Neural-network predictions for real and hypothetical materials (not calculations).

## Gd9Y2Zn5Ga3Sn [Amm2]
ML-DFT-r2SCAN results
plasma frequency: 1.95 eV

## RuFeLaC2 [P-3m1]
ML-DFT-r2SCAN results
plasma frequency: 2.71 eV

## Cr4Mg4SeS7 [R3m]
ML-DFT-r2SCAN results
plasma frequency: 1.75 eV

## GaAu [Pmma]
ML-DFT-r2SCAN results
plasma frequency: 6.69 eV

## MnAg4Au5 [P4/mmm]
ML-DFT-r2SCAN results
plasma frequency: 6.79 eV

## LaGdScZn18In [P1]
ML-DFT-r2SCAN results
plasma frequency: 3.67 eV

## Cu5Mn [P4/mmm]
ML-DFT-r2SCAN results
plasma frequency: 6.41 eV

## Ga4Pd2Y3 [C2/m]
ML-DFT-r2SCAN results
plasma frequency: 3.29 eV

## Bi3TlAl2Sc5 [Imm2]
ML-DFT-r2SCAN results
plasma frequency: 2.24 eV

## Pd5IrNi2Nb7Sc3 [C2/m]
ML-DFT-r2SCAN results
plasma frequency: 3.11 eV

## Au4Pt3Pd [I4/mmm]
ML-DFT-r2SCAN results
plasma frequency: 6.01 eV

## Ni3Zn2Sr2C5 [C2/m]
ML-DFT-r2SCAN results
plasma frequency: 1.85 eV

## Au17Pt12Ag9ThGd [Amm2]
ML-DFT-r2SCAN results
plasma frequency: 4.26 eV

## AuRhSb2 [P-3m1]
an ML model of the bands' velocities (r2SCAN, with PBEsol's spin-orbit correction) results
plasma energy in r2SCAN: 5.49 eV

## Zr6C4Ga [Cmcm]
ML-DFT-r2SCAN results
plasma frequency: 2.83 eV

## MgNi2Nd2 [P6_3]
ML-DFT-r2SCAN results
plasma frequency: 2.70 eV

## Ga2CaLa8 [C2/m]
ML-DFT-r2SCAN results
plasma frequency: 2.15 eV

## Zn4Au3AgSr2 [P-4m2]
ML-DFT-r2SCAN results
plasma frequency: 5.05 eV

## AgMn3B4O12 [Cmmm]
ML-r2SCAN+U results
plasma frequency: 1.19 eV

## Co3Zn4Al2 [C2/m]
ML-DFT-r2SCAN results
plasma frequency: 3.75 eV

## CuIrSi [P4/nmm]
ML-DFT-r2SCAN results
plasma frequency: 3.88 eV

## Zn7Cu2Zr3 [R-3m]
ML-DFT-r2SCAN results
plasma frequency: 3.84 eV

## In3AuZr [I4mm]
ML-DFT-r2SCAN results
plasma frequency: 3.45 eV

## ZnZr2Y [Immm]
ML-DFT-r2SCAN results
plasma frequency: 3.44 eV